Estimated by a model fitted to DFT

film of hexagonal Ti2GaC(0001) on hexagonal SrIn2P2(0001) | ML-r2SCAN+rVV10 (remark: this method failed a lab check: work of separation) | work of separation 3.14 J/m²
interface between Au(111) and B-terminated CuAl2-type Mo2B(001) | ML-r2SCAN+rVV10 (remark: this method has passed no lab check, and failed one on pairs that react) | work of separation 2.79 J/m²
film of hexagonal NbN(10-11) on hexagonal V2AlC(0001) | ML-r2SCAN+rVV10 | work of separation 4.13 J/m²
film of cubic LaPb3(100) on orthorhombic Pd3Te2(010) | ML-r2SCAN+rVV10 | work of separation 1.86 J/m²